# Approximate values from a learned model for possibly hypothetical materials (not simulated directly)

ML-DFT (r2SCAN) run on KBi3O4 (Pca21, #29) finished: hole effective mass = 1.33 m0